Machine-learning estimates, not calculations

ML-estimated r²SCAN run on zinc selenide, zirconium interstitial migration, q = +2 finished: migration barrier = 1.28 eV
ML-HSE run on yttria (Ia-3, cubic), hafnium interstitial migration, bixbyite, q = +4 finished: migration barrier = 2.03 eV
estimated HSE run on silicon carbide (P6₃mc, hexagonal), carbon-vacancy-assisted migration of carbon-site copper, 4H, q = +2 finished: migration barrier = 4.06 eV
ML-estimated r²SCAN run on cadmium telluride, cadmium-vacancy-assisted migration of cadmium-site silicon, q = 0 finished: migration barrier = 1.9 eV
surrogate r²SCAN run on gold, gold-vacancy-assisted migration of gold-site magnesium finished: migration barrier = 0.59 eV
surrogate r²SCAN run on titanium (P6₃/mmc, hexagonal), titanium-vacancy-assisted migration of titanium-site oxygen, hcp finished: migration barrier = 1.19 eV
surrogate r²SCAN run on YOF (R-3m), Sn migration by the interstitial mechanism, rhombohedral, charge +2 finished: migration barrier = 1.82 eV
ML-r²SCAN run on BN (F-43m), Ba migration by the interstitial mechanism, zinc-blende, charge +2 finished: migration barrier = 2.38 eV
ML-predicted r²SCAN run on Ga2O3 (C2/m), Sb migration by the interstitial mechanism, β-phase, charge -1 finished: migration barrier = 0.48 eV
surrogate r²SCAN run on WSe2 (P63/mmc), Ga migration by the interstitial mechanism, bulk 2H, charge 0 finished: migration barrier = 1.35 eV
ML-estimated r²SCAN run on lanthana (P-3m1, trigonal), lanthanum-vacancy-assisted migration of lanthanum-site niobium, hexagonal, q = -2 finished: migration barrier = 2.02 eV
estimated r²SCAN run on zirconium dioxide (P4₂/nmc, tetragonal), boron interstitial migration, tetragonal, q = -1 finished: migration barrier = 1.49 eV
surrogate r²SCAN run on gallium arsenide, sulfur interstitial migration, q = +2 finished: migration barrier = 1.21 eV
ML-estimated r²SCAN run on scandia (Ia-3, cubic), tantalum interstitial migration, bixbyite, q = +2 finished: migration barrier = 2.42 eV
estimated HSE run on tin monoxide (P4/nmm, tetragonal), cobalt interstitial migration, tetragonal, q = 0 finished: migration barrier = 0.5 eV
ML-estimated r²SCAN run on zirconium silicate (I4₁/amd, tetragonal), gallium interstitial migration, zircon-type, q = +3 finished: migration barrier = 0.33 eV
ML-r²SCAN run on Ir (Fm-3m), O migration by the vacancy mechanism, fcc, on Ir's site, paired with a vacancy of Ir finished: migration barrier = 1.56 eV
surrogate r²SCAN run on silicon, silicon-vacancy-assisted migration of silicon-site manganese, q = +2 finished: migration barrier = 1.58 eV
surrogate HSE run on carbon (Fd-3m, cubic), carbon-vacancy-assisted migration of carbon-site arsenic, diamond-cubic, q = +2 finished: migration barrier = 8.36 eV
ML-predicted r²SCAN run on BAs (F-43m), Br migration by the interstitial mechanism, zinc-blende, charge +3 finished: migration barrier = 2.34 eV
ML-predicted HSE run on WS2 (P63/mmc), Sb migration by the interstitial mechanism, bulk 2H, charge -1 finished: migration barrier = 1.03 eV
ML-estimated HSE run on IGZO (P2/m, monoclinic), vanadium interstitial migration, ordered crystalline, q = +2 finished: migration barrier = 1.11 eV
estimated r²SCAN run on germanium, germanium-vacancy-assisted migration of germanium-site selenium, q = 0 finished: migration barrier = 1.41 eV
surrogate r²SCAN run on TiN (Fm-3m), Zn migration by the vacancy mechanism, rock-salt, on N's site, paired with a vacancy of N finished: migration barrier = 4.21 eV